Surrogate-model predictions

Calculations on rhombohedral Ti₅Al₂C₃ (0001) deposited on γ′-Cu₃Al (001) with estimated r²SCAN+rVV10 yield a work of separation of 3.99 J/m².